Estimates for ideal, clean interfaces

Fe3Al(110) (Fm-3m) on a Pt3Si(10-1) (C2/m) substrate | ML-predicted r2SCAN+rVV10 | W_sep 4.01 J/m^2